Within ML-DFT-HSE06, N on the Te site in SiAsTe3 in R-3 (remark: further charges may be stable) is found to have a transition level above valence band (0/-1) of 0.0 eV.
The Li vacancy in Li2AlBSe4 in I-4 was studied in ML-r²SCAN with HSE06 band edges (remark: further charges may be stable), where its transition level above valence band (0/-1) equals 0.7 eV.
Sr2Sn2AsP in P4mm was studied in ML-DFT-r2SCAN, where its phonon-limited resistivity at 300 K equals 42 μΩ cm.
N vacancy in InBiW2N6 in C2/c was studied in ML-DD-RSH-CAM (remark: further charges may be stable), where its transition level above valence band (+1/0) equals 2.3 eV.
TiSnWO7 in P-1 (temperature: 300) was studied in ML-r²SCAN+rVV10, where its mean lattice thermal conductivity with one isotope of each element at 300 K by the Boltzmann equation in r2SCAN equals 6 W/(m K).
Within ML-r²SCAN with HSE06 band edges, Cu on the In site in BaInGaF6 in P3m1 (in the growth environment that most promotes this defect) (remark: further charges may be stable) is found to have a formation energy with Fermi level in mid gap of 0.8 eV.
Within ML-r²SCAN+rVV10, Ba11Ge2As9P3 in P2_1 is found to have a mean electron effective mass of 1.6 m_e.
the RhFe2B4(1 1 4) surface in Immm was studied in ML-DFT-r2SCAN, where its work function equals 4.9 eV.
Within ML-r²SCAN+rVV10, ZnCdAsCl in Pmma is found to have a shear modulus of 12 GPa.
Within ML-r²SCAN+rVV10, Mg0.49Al0.37Zr0.14O1.32 glass (remark: a learned potential made the glass) is found to have a formation energy of -3.2 eV/atom.
Within ML-DFT-r2SCAN, IrPd2Re2 in P4/mbm is found to have an estimated band gap of 0.0 eV.
The neutral Se vacancy in Sc2PbSiSe4 in P-3m1 (Se-rich conditions) was studied in ML-DFT-HSE06, where its formation energy equals 3.1 eV.